C13H14N6O3 (P-1)
functional: ML-r2SCAN meta-GGA
Young's modulus: 13.0 GPa

triclinic F12H14N4O8Rh2S24 (P-1)
functional: ML-r2SCAN+rVV10 shifted to the HSE06 gap
energy at which direct absorption first reaches 1 per micrometre: 3.38 eV